Estimated by a model fitted to DFT

Task: estimate the surrogate r2SCAN result for O interstitial in the +2 charge state in SiC (4H).
Answer: migration barrier 3.34 eV